According to ML-r2SCAN, Be in hcp Co at 900 K has a free energy of segregation to grain boundaries of -0.28 eV.